Approximate values from a learned model for known or invented materials

- ZnCu13 in Fm-3c, #226, (331)-oriented surface: ML-r2SCAN meta-GGA vacuum work function 4.57 eV